These notes report only estimates from a machine-learned model of what the named methods would give, not calculations or measurements. Some random noise has been added.

With exchange and correlation described by estimated HSE06, the pair binding energy (energy of the isolated neutral defects minus that of the neutral pair) for substitutional Ca in the first coordination shell of the P-on-Si substitution in silicon is 2.1 eV.
For a system consisting of substitutional Bi on the Ge site in the interfacial region of ZrC (rock salt)/Ge(110) (remark: an idealized interface), the estimated r2SCAN interfacial segregation energy (energy at the preferred interface site, taking the semiconductor interior as zero) is -1.12 eV.
Using estimated HSE06, we find that the pair binding energy (energy of the isolated neutral defects minus that of the neutral pair) for vanadium substituting for Ge paired with an interstitial Cu atom at nearest-neighbour distance in germanium is 1.8 eV.
System: the Cu(111)/NiGe(111) (MnP structure) junction incorporating H at 9.8 atoms per nm² (remark: not checked against measurements); functional: estimated r2SCAN; impurity-modified work of separation: 0.97 J/m².
Estimated r2SCAN puts the dopant segregation energy (best interface site relative to the semiconductor interior, negative if the interface is preferred) for C substituting for Ge at the buried interface of W (bcc)-covered Ge(110) (remark: an idealized interface) at about -1.05 eV.
If you need the total complex binding energy (summed formation energies of the neutral constituents minus that of the neutral cluster) for a monovacancy with three C substituted in its first shell in silicon, estimated HSE06 gives 1.4 eV.
The interfacial dopant segregation energy for Al substituting for Si located at the SiGe3(001)/amorphous Tm0.7Al0.3O0.91N0.39 boundary (remark: an idealized interface; a learned potential made the glass), according to estimated r2SCAN, is 0.2 eV.
For the binding energy (drop in energy from two distant neutral defects to one neutral pair) of InGaZnO4 (P2/m) containing the Pt_i defect and the Sb_O substitutional defect as nearest neighbours, estimated HSE06 yields about 2.1 eV.
Modelling La2O3(0001) (A-type sesquioxide structure) covered first with 5.3e14 O atoms per square centimetre and then with CuZn(110) (remark: this method failed a lab check: a work of adhesion's change between two substrates) with estimated r2SCAN+rVV10, one finds that the film-substrate work of separation (including relaxation, with the impurity remaining on the surface where it is more stable) is about 1.5 J/m².
For the 1NN complex of the Sc interstitial with a single Bi atom replacing Si in SiGe (F-43m), estimated HSE06 gives the pair dissociation energy (energy needed to split the neutral pair into isolated neutral defects) as 0.34 eV.
Using estimated r2SCAN, we find that the dopant segregation energy (best interface site relative to the semiconductor interior, negative if the interface is preferred) for As substituting for Si placed at the Cd-on-Si(001) interface (remark: an idealized interface) is -1.5 eV.
If estimated r2SCAN+rVV10 is used for Ag(001) on SnO2(101) (rutile structure) with 3.1e14 O atoms per square centimetre trapped beneath the film (remark: this method failed a lab check: a work of adhesion's change between two substrates), the resulting interfacial work of separation (both surfaces relaxed, impurity retained by the one that binds it more strongly) is 1.71 J/m².
In the case of an interface holding 8.6 B atoms per square nanometre between Ag(111) and Ta-ended TaN(0001) (ε-TaN structure) (remark: not checked against measurements), the relaxed work of separation (cost per unit area of detaching the film, with the impurity on the more favourable face) from estimated r2SCAN is about 1.9 J/m2.
